Predictions of a model fitted to DFT for materials that may not exist:

When Sr/Nb site exchange in strontium niobium oxide (SrNb$_{2}$O$_{6}$) (Pnma) (charge: 0) is calculated with ML-DFT-r2SCAN, the energy cost of swapping two nearby atoms is 4.57 eV.

We ran ML-DFT-r2SCAN on Co/W site exchange in tungsten cobalt carbide (W$_{6}$Co$_{6}$C) (Fd-3m) (charge: 0) and found that its energy cost of swapping two nearby atoms is 1.02 eV.

We ran ML-DFT-r2SCAN on Ag/Hg site exchange in Nd-Ag-Hg compound NdAgHg (P-6m2) (charge: 0) and found that its energy cost of swapping two nearby atoms is 0.07 eV.

When Ca/Al site exchange in Ca-Al compound CaAl (Cmcm) (charge: 0) is calculated with ML-DFT-r2SCAN, the energy cost of swapping two nearby atoms is 2.05 eV.

We ran ML-DFT-r2SCAN on Ti/Pd site exchange in titanium palladium phosphide (Ti$_{6}$Pd$_{16}$P$_{7}$) (Fm-3m) (charge: 0) and found that its energy cost of swapping two nearby atoms is 1.05 eV.

We ran ML-DFT-r2SCAN on Mg/Ti site exchange in TiMg$_{2}$Sb$_{5}$B$_{2}$ (P4/mbm) (charge: 0) and found that its energy cost of swapping two nearby atoms is 0.80 eV.

When As/Pd site exchange in PdAsSe (P2$_{1}$3) (charge: 0) is calculated with ML-DFT-r2SCAN, the energy cost of swapping two nearby atoms is 2.21 eV.

When Ti/Y site exchange in Y-Ti-Ga compound Y$_{3}$Ti$_{2}$Ga$_{3}$ (P6$_{3}$/mcm) (charge: 0) is calculated with ML-DFT-r2SCAN, the energy cost of swapping two nearby atoms is 1.37 eV.

We ran ML-DFT-r2SCAN on Au and Sr on each other's sites in SrAu6Al (P42/mmc) (charge: 0) and found that its energy cost of swapping two nearby atoms is 2.08 eV.

When Zn/Cu site exchange in zinc copper platinum oxide (Zn$_{7}$CuPt$_{2}$O$_{12}$) (P-1) (charge: 0) is calculated with ML-DFT-r2SCAN, the energy cost of swapping two nearby atoms is 0.14 eV.

We ran ML-DFT-r2SCAN on Sc and W on each other's sites in La3MgScWS3O7 (P21) (charge: 0) and found that its energy cost of swapping two nearby atoms is 1.36 eV.

When H/N site exchange in C$_{24}$H$_{18}$Cl$_{4}$N$_{2}$O$_{8}$ (P-1) (charge: 0) is calculated with ML-DFT-r2SCAN, the energy cost of swapping two nearby atoms is 1.56 eV.

We ran ML-DFT-r2SCAN on Ni/W site exchange in W-Ni-Cu compound WNiCu$_{2}$ (P4/nmm) (charge: 0) and found that its energy cost of swapping two nearby atoms is 0.85 eV.

When Ge and Ir on each other's sites in LiIrGe4 (I4/mcm) (charge: 0) is calculated with ML-DFT-r2SCAN, the energy cost of swapping two nearby atoms is 2.40 eV.

We ran ML-DFT-r2SCAN on Fe/W site exchange in iron tungsten sulfide (FeW$_{3}$S$_{4}$) (P-1) (charge: 0) and found that its energy cost of swapping two nearby atoms is 1.93 eV.

When W and Ba on each other's sites in Sr2BaWO6 (I4/m) (charge: 0) is calculated with ML-r2SCAN+U, the energy cost of swapping two nearby atoms is 4.44 eV.

We ran ML-DFT-r2SCAN on Sn/Y site exchange in Y-Sn compound Y$_{2}$Sn (I4/mmm) (charge: 0) and found that its energy cost of swapping two nearby atoms is 3.15 eV.

We ran ML-DFT-r2SCAN on Se and Ta on each other's sites in Ta6Se (C2/c) (charge: 0) and found that its energy cost of swapping two nearby atoms is 2.19 eV.

We ran ML-r2SCAN+U on Ba/Pt site exchange in barium platinum telluride (Ba$_{3}$Pt$_{2}$Te$_{8}$) (R-3m) (charge: 0) and found that its energy cost of swapping two nearby atoms is 2.98 eV.

When Al/Cu site exchange in La-Cu-Al compound LaCuAl$_{3}$ (I4mm) (charge: 0) is calculated with ML-DFT-r2SCAN, the energy cost of swapping two nearby atoms is 0.18 eV.

We ran ML-DFT-r2SCAN on P and Ru on each other's sites in RuOs3P8 (P2/m) (charge: 0) and found that its energy cost of swapping two nearby atoms is 4.10 eV.

When Ga and Sr on each other's sites in Sr3Ga2O6 (P1) (charge: 0) is calculated with ML-DFT-r2SCAN, the energy cost of swapping two nearby atoms is 2.97 eV.

When Sc/Sb site exchange in BiSc$_{6}$SbO$_{12}$ (Pmmn) (charge: 0) is calculated with ML-DFT-r2SCAN, the energy cost of swapping two nearby atoms is 1.08 eV.

We ran ML-DFT-r2SCAN on Ba/Sr site exchange in barium strontium calcium germanide (Ba$_{2}$SrCaGe$_{2}$) (I-4m2) (charge: 0) and found that its energy cost of swapping two nearby atoms is -0.03 eV.